| crystal | space group | theory | bulk modulus [GPa] |
|---|---|---|---|
| CeHf2C2N | P4/nmm | ML-GGA-PBEsol | 204 |